# Learned estimates of DFT results for real and hypothetical materials

Q: What does ML-r²SCAN give for Hf6Zr2CrSi12 (space group P4/mbm, No. 127)?
A: The current spin polarisation P is -7 %.

Q: What does ML-r²SCAN give for MgPd2Ga2 (space group P4/nmm)?
A: The 550 nm reflectance is 69.6 %.

Task: estimate the ML-r²SCAN result for Sr2HfIr3As4 (space group P-4m2, No. 115).
Answer: Q_LSP (−ε′/ε″) at 633 nm 0.08

Q: What does ML-r²SCAN give for Ir2CuAg8 (space group Immm, No. 71)?
A: The minimum plasma energy ħω_p is 3.78 eV.

Q: What does ML-r²SCAN give for RuRh3Zn2 (space group P4/mmm, No. 123)?
A: The 633 nm reflectance is 69.6 %.

Q: What does ML-r²SCAN give for Mn2Co3Al3 (space group Immm, No. 71)?
A: The DOS at the Fermi level is 0.276 per eV per atom.

Q: What does ML-r²SCAN give for Cs2MoO2F4 (space group P21/c)?
A: The phonon contribution to the Helmholtz free energy (T = 200 K) is 23.0 meV per atom.

Q: What does ML-HSE06, of the electrons alone, at long wavelengths give for Gd8Te9Mo3O48 (space group R3)?
A: The refraction index is 1.82.